# Approximate values from a learned model for materials that may not exist

compound  symmetry  system  method  remark  result
PdFe3La2  R3c  -  ML-DFT (r2SCAN)  -  estimated band gap 0.00 eV
BaZrO3/AgNbO3 heterojunction grown on BaZrO3(001)  -  -  an ML model of a dielectric-dependent hybrid + SOC  this method failed a lab check  electron barrier from the first layer into the second -2.09 eV
Ag–Ga–Se glass (16 at.% Ag, 7 at.% Ga and 77 at.% Se)  -  -  ML-r2SCAN with HSE06's shift  a learned potential made the glass; this method failed a lab check  estimated Tauc gap 0.86 eV
Re3Bi/HfO2 interface  -  -  ML-DFT (r2SCAN)  a learned potential made the glass  unrelaxed work of separation 0.18 J/m²
InSc8CaN6  Amm2  -  ML-DFT (r2SCAN)  -  resistivity at 300 K 27.2 μΩ cm
Ca2Fe2CuTi3O12  C2  -  ML-DFT (r2SCAN)  -  shear modulus 60 GPa
silicon-carbon-nitrogen glass (65 at.% Si, 17 at.% C and 18 at.% N, mass density 2.216 g cm⁻³)  -  -  ML-r2SCAN+rVV10  a learned potential made the glass  formation energy -0.01 eV/atom
Ag3Zn2(100)  P-1  -  ML-RPBE  -  adsorption energy of S by RPBE -0.68 eV
SrO-terminated SrTiO3(001)–Cu3Au(111) interface  -  -  ML-r2SCAN+rVV10 with HSE06 band edges  -  electron barrier 1.33 eV
GaAs1−xPx (x = 0.5625)/In0.375Ga0.625As0.125P0.875 heterojunction grown on GaAs(001)  -  -  ML-HSE06 + SOC  this method failed a lab check  electron barrier from the first layer into the second -0.10 eV
Ru deposited on diamond(100)  -  -  ML-DFT (r2SCAN)  -  interface energy 4.32 J/m²
amorphous Si93Mg7 oxide  -  -  ML-DFT (r2SCAN)  a learned potential made the glass  formation energy -2.91 eV/atom
MoBa2O5  Pnma  -  ML-r2SCAN+rVV10  -  estimated band gap 2.69 eV
In0.25Al0.3125Ga0.4375N/In0.1875Al0.125Ga0.6875N heterojunction grown on AlN(0001)  -  -  ML-HSE06 + SOC  this method failed a lab check  hole barrier from the first layer into the second -0.08 eV
Ru  P63/mmc  dilute As solute  ML-DFT (r2SCAN)  -  heat of solution from its element 0.75 eV
Al2SrSiO6  C2/c  -  ML-DFT (r2SCAN)  -  hole mass 3.5 m_e
Pd3NbTa2(102)  Pmma  -  ML-DFT (r2SCAN)  -  surface energy 2.31 J/m2
Ti8ZrSi15O48  P1  -  ML-DFT (r2SCAN)  -  shear modulus 60 GPa
SnLiP  C2/m  -  ML-DFT (r2SCAN)  -  formation energy -0.37 eV/atom
TlK2I3  P-3m1  -  ML-hybrid DFT (HSE06)  -  estimated band gap 4.04 eV
ZnS1−xSex (x = 0.5625)/InxGa1−xAs (x = 0.4375) heterojunction grown on GaAs(001)  -  -  ML-HSE06 + SOC  this method failed a lab check  electron barrier from the first layer into the second -0.53 eV
crystalline Zr3WC4/HfO2 interface  -  -  ML-DFT (r2SCAN)  a learned potential made the glass  unrelaxed work of separation 1.79 J/m²
Ga6TaHf  I4mm  -  ML-DFT-PBEsol  -  bulk modulus 127 GPa
BiGa6  R-3m  -  ML-r2SCAN+rVV10  without LO-TO splitting  highest zone-center phonon 210 cm-1